# Surrogate-model predictions for materials that may not exist (not first-principles results)

With an ML model of a dielectric-dependent hybrid + spin-orbit coupling, we obtain for the PbHf0.25Ti0.75O3/SrSnO3 interface on a (001) NdScO3 substrate (remark: this method failed a lab check) a hole barrier from the first layer into the second of 1.66 eV.
Calculations on a Mg atom occupying an Al lattice site in Ga3AlN4 [Pm] with an ML model of the study of a defect (r2SCAN, against HSE06's band edges) (remark: further charges may be stable) yield a defect's formation energy in mid-gap, under the growth that favours it of 0.71 eV.